Learned estimates of DFT results for real and hypothetical materials.

[ML-DFT-r2SCAN] amorphous Zr–P–Te–Ge–O (21.15 at.% Zr, 7.69 at.% P, 2.24 at.% Te, 0.96 at.% Ge and 67.95 at.% O) (remark: a learned potential made the glass): static dielectric constant = 16